- rock-salt KI (100)/rock-salt LiI (100) interface: ML-r2SCAN+rVV10 with HSE06 band edges valence offset (film less substrate) -0.29 eV
- RbSiS6 (Imma): ML-r2SCAN+rVV10 bulk modulus 15.9 GPa
- Mg2SeO(116) surface (I-42d), from the bulk band edges: ML-r2SCAN+rVV10 ionization energy 6.01 eV
- In0.5Al0.5As0.4375Sb0.5625/InP heterostructure on InAs(001): ML-HSE06 + SOC (remark: this method failed a lab check) electron barrier from the first layer into the second -0.48 eV